{"compound": "C13H13AuO6", "space_group": "P-1", "method": "ML-r²SCAN+rVV10 shifted to the HSE06 gap", "absorption coefficient at 589 nm from direct transitions [per μm]": 0}
{"compound": "C18H24I2", "space_group": "P-1", "method": "ML-r²SCAN+rVV10 shifted to the HSE06 gap", "absorption coefficient at 589 nm from direct transitions [per μm]": 0}